ML-DD-RSH-CAM with spin-orbit coupling gives SeS (Pna21) a predicted band gap of 2.76 eV.
ML-HSE06 gives Tl2ZrF6 (P-3m1) a predicted band gap of 6.12 eV.